ML-r²SCAN gives Na3Mn2LaSe6 (space group C2/m) an estimated band gap of 0.0 eV.
ML-r²SCAN gives Sn8Cu3Dy3(123) (space group Immm, No. 71) an adsorption energy of CO by r2SCAN of -1.0 eV.
ML-r²SCAN gives AuPdZr2 (space group P4/mmm, No. 123) a bulk modulus of 144 GPa.
ML-r²SCAN gives the HfIn–a-HfO2 interface, with 7 interfacial O atoms per nm² (remark: a learned potential made the glass; this method failed a lab check) an effective work function of 3.9 eV.
ML-HSE06 with spin–orbit coupling gives the gallium antimonide–In0.4375Al0.5625As0.5625Sb0.4375 heterointerface on a (110) InAs substrate (remark: this method failed a lab check) an electron barrier from the first layer into the second of -0.1 eV.
ML-r²SCAN predicts that Mg3Mn12Sn2Ru5Rh18 (space group P4mm) has a bulk modulus of 187 GPa.
ML-r²SCAN with HSE06 band edges gives the VIr/SiGe (110) contact (remark: this method failed a lab check) an electron barrier of 0.7 eV.
ML-r²SCAN with HSE06 band edges gives Ir vacancy in Fe3IrO6 (space group R-3) (in the growth that favours it most) (remark: further charges may be stable) a formation energy with Fermi level in mid gap of 0.5 eV.
ML-HSE gives ZrCu4O4(100) (space group P2_1/c, No. 14) (from the bulk band edges) an ionization energy of 5.6 eV.
ML-r²SCAN+rVV10 predicts that a palladium (001)/magnesium titanate (10−14) stack (remark: this method failed a lab check) has a work of separation of 1.1 J/m².
ML-r²SCAN with HSE06 band edges gives Ge_Al in silver aluminum selenide (AgAlSe2) (space group I-42d, No. 122) (remark: further charges may be stable) a transition level above valence band (+1/0) of 1.6 eV.
ML-r²SCAN predicts that the interchange of one Ge atom and one Pd atom in PdYGe2 (space group Immm, No. 71) (charge: 0) has an energy to exchange two nearby atoms of 1.3 eV.
ML-r²SCAN+rVV10 predicts that trigonal magnesium chloride (0001) grown on cubic CsHgF3 (110), lattice match 4 (remark: this method failed a lab check) has a work of separation of 0.2 J/m².
ML-r²SCAN gives BiNa3Se3 (space group R3c, No. 161) a mean lattice thermal conductivity with one isotope of each element at 300 K by the Boltzmann equation in r2SCAN of 0.6 W/(m K).
ML-r²SCAN with HSE06 band edges predicts that Se_N in Hf2N2Se (space group P-3m1, No. 164) (remark: further charges may be stable) has a transition level above valence band (+1/0) of 1.4 eV.
ML-RPBE predicts that AlGe(110) (space group P2_13, No. 198) has an adsorption energy of S by RPBE of -1.1 eV.